Machine-learning estimates, not calculations

Task: estimate the surrogate HSE06 hybrid DFT result for the Ta–Be complex ($\mathrm{Ta_{Hf}}$–$\mathrm{Be_{i}}$) in ferroelectric orthorhombic HfO$_{2}$.
Answer: pair binding energy (Fermi level at the host's own trapped hole's level, positive = bound) -0.13 eV

Task: estimate the surrogate r2SCAN meta-GGA result for Sc migration by the vacancy mechanism in SiC (P63mc) (4H, on Si's site, paired with a vacancy of Si, charge -1).
Answer: migration barrier 4.17 eV

Q: What does ML-predicted HSE06 hybrid DFT give for the K–K complex ($\mathrm{K_{Al}}$–$\mathrm{K_{i}}$) in α-Al$_{2}$O$_{3}$ (R-3c) (remark: shallow levels aren't counted)?
A: The (0/-) CTL above the VBM is 1.6 eV.

Task: estimate the estimated HSE06 hybrid DFT result for the S–Sb complex ($\mathrm{S_{O}}$–$\mathrm{Sb_{Ga}}$) in beta-Ga$_{2}$O$_{3}$ (C2/m).
Answer: pair binding energy (neutral defects, positive = bound) 0.2 eV

Q: What does ML-HSE06 hybrid DFT give for the Co–K complex ($\mathrm{Co_{i}}$–$\mathrm{K_{i}}$) in diamond cubic Si (Fd-3m) (remark: shallow levels aren't counted)?
A: The (+/0) CTL above the VBM is 1.06 eV.

Task: estimate the ML-estimated HSE06 hybrid DFT result for the Ba–Hf complex ($\mathrm{Ba_{Ga}}$–$\mathrm{Hf_{Zn}}$) in InGaZnO$_{4}$ (P2/m) (ordered alloy structure).
Answer: pair binding energy ($\mathrm{Ba_{Ga}}^{×}$ + $\mathrm{Hf_{Zn}}^{••}$ → ($\mathrm{Ba_{Ga}}$-$\mathrm{Hf_{Zn}}$)$^{••}$, positive = bound) 0.27 eV